Estimated by a model fitted to DFT

## rhombohedral LaAlO3 in R-3c, Sn on Al's site next to Y on Al's site
ML-estimated HSE06 results
binding energy (positive if they attract) (Sn_Al(0) + Y_Al(0) + e⁻ → Sn_Al–Y_Al(-1)): 0.03 eV

## C-type scandia, tantalum–molybdenum complex (Ta_Sc–Mo_Sc)
ML-HSE06 results
remark: shallow levels aren't counted
transition level below conduction band (+1/0): 1.09 eV